Task: estimate the ML-DFT-HSE06 result for a (2 1 1)-oriented HfB2O5 surface (Pbcn, #60) (from the bulk band edges).
Answer: ionization potential 8.9 eV

Q: What does ML-DFT-r2SCAN give for a (21-34)-oriented La6MoS12 surface (R-3, #148) (from the bulk band edges)?
A: The ionization potential is 5.3 eV.